| Compound | Theory | Remark | Work of interfacial separation [J/m2] |
|---|---|---|---|
| cubic MgAg(110)/cubic LuPd(110) | ML-r²SCAN+rVV10 | this method failed a lab check | 2.1 |